Properties predicted by machine learning for real and hypothetical materials:

crystal  functional  remark  conduction-band offset (second layer minus the first layer) [eV]
CdS1−xTex (x = 0.9375)/CdxMg1−xTe (x = 0.5625) heterojunction grown on CdTe(001)  ML-HSE06+SOC  this method failed a lab check  0.51
AlxGa1−xAs (x = 0.1875)/In0.75Ga0.25As0.125P0.875 heterojunction grown on GaAs(001)  ML-HSE06+SOC  this method failed a lab check  -0.25
In0.875Ga0.125As0.3125P0.6875/MgSe heterojunction grown on MgSe(001)  ML-HSE06+SOC  this method failed a lab check  0.93
GaAs1−xSbx (x = 0.8125)/InxGa1−xP (x = 0.8125) heterojunction grown on InP(001)  ML-HSE06+SOC  this method failed a lab check  -0.34
In0.75Al0.25P/In0.5Al0.375Ga0.125As0.875P0.125 on In0.375Al0.625As(110)  ML-HSE06+SOC  this method failed a lab check  -0.15
AlxGa1−xAs (x = 0.25)/AlAs1−xPx (x = 0.5625) heterojunction grown on GaAs0.9375Sb0.0625(001)  ML-HSE06+SOC  this method failed a lab check  -0.32
In0.5625Ga0.4375As0.125P0.875/Ge on GaAs(110)  ML-HSE06+SOC  this method failed a lab check  -0.13
InAs0.375P0.625/Zn0.3125Mg0.6875Se on InP(001)  ML-HSE06+SOC  this method failed a lab check  0.78
In0.3125Ga0.6875As0.75P0.25/Al0.1875Ga0.8125As on GaAs(001)  ML-HSE06+SOC  this method failed a lab check  0.27
ZnxCd1−xSe (x = 0.3125)/Hg0.4375Zn0.5625Se0.8125Te0.1875 heterojunction grown on InP(110)  ML-HSE06+SOC  this method failed a lab check  -0.32
MgS1−xTex (x = 0.6875)/GaSb heterojunction grown on Al0.6875Ga0.3125Sb(001)  ML-HSE06+SOC  this method failed a lab check  -0.62
In0.5Al0.125Ga0.375Sb/AlAs1−xSbx (x = 0.6875) heterojunction grown on AlSb(001)  ML-HSE06+SOC  this method failed a lab check  0.25
GaAs1−xSbx (x = 0.375)/InxAl1−xAs (x = 0.5625) heterojunction grown on GaAs0.8125P0.1875(001)  ML-HSE06+SOC  this method failed a lab check  -0.13
CdS0.25Se0.4375Te0.3125/Al0.625Ga0.375As0.375Sb0.625 heterojunction grown on InAs(001)  ML-HSE06+SOC  this method failed a lab check  0.91
In0.3125Al0.6875As0.375Sb0.625/InAs0.75Sb0.25 on ZnTe(001)  ML-HSE06+SOC  this method failed a lab check  -1.16
InxGa1−xAs (x = 0.5)/In0.25Al0.75As0.1875Sb0.8125 heterojunction grown on InP(110)  ML-HSE06+SOC  this method failed a lab check  0.77
CdS/CdSe on In0.5Ga0.5Sb(001)  ML-HSE06+SOC  this method failed a lab check  -0.11
Ge/AlAs1−xPx (x = 0.75) heterojunction grown on GaAs(001)  ML-HSE06+SOC  this method failed a lab check  -0.35
In0.3125Al0.375Ga0.3125As0.25Sb0.75/In0.625Al0.0625Ga0.3125As heterojunction grown on InAs(001)  ML-HSE06+SOC  this method failed a lab check  -0.84
In0.375Al0.125Ga0.5As0.375Sb0.625/AlAs heterojunction grown on InP(001)  ML-HSE06+SOC  this method failed a lab check  0.04
InP/Al0.6875Ga0.3125As0.75Sb0.25 heterojunction grown on GaAs(001)  ML-HSE06+SOC  this method failed a lab check  0.42
Sn/InxAl1−xP (x = 0.375) heterojunction grown on AlAs(001)  ML-HSE06+SOC  this method failed a lab check  0.00
In0.5625Al0.4375As0.625P0.375/InxAl1−xAs (x = 0.25) heterojunction grown on InP(110)  ML-HSE06+SOC  this method failed a lab check  0.25
In0.4375Ga0.5625As0.9375Sb0.0625/Al0.5625Ga0.4375As0.375Sb0.625 heterojunction grown on InP(001)  ML-HSE06+SOC  this method failed a lab check  1.03
AlxGa1−xSb (x = 0.3125)/InxGa1−xSb (x = 0.4375) heterojunction grown on GaSb(001)  ML-HSE06+SOC  this method failed a lab check  -0.38
Si1−xGex (x = 0.4375)/HgxZn1−xSe (x = 0.3125) heterojunction grown on Si0.25Ge0.75(001)  ML-HSE06+SOC  this method failed a lab check  -0.26
Ge/AlSb on ZnTe(110)  ML-HSE06+SOC  this method failed a lab check  1.20
GaSb/In0.625Al0.0625Ga0.3125As0.75Sb0.25 heterojunction grown on ZnTe(001)  ML-HSE06+SOC  this method failed a lab check  -0.74
ZnS0.5625Se0.125Te0.3125/Si1−xGex (x = 0.65625) heterojunction grown on InP(001)  ML-HSE06+SOC  this method failed a lab check  -0.44
In0.0625Al0.9375As0.1875Sb0.8125/HgxMg1−xSe (x = 0.0625) heterojunction grown on GaSb(110)  ML-HSE06+SOC  this method failed a lab check  -0.61
ZnxCd1−xSe (x = 0.375)/AlAs heterojunction grown on InP(001)  ML-HSE06+SOC  this method failed a lab check  0.61
AlSb/InxAl1−xSb (x = 0.0625) heterojunction grown on InAs(001)  ML-HSE06+SOC  this method failed a lab check  0.00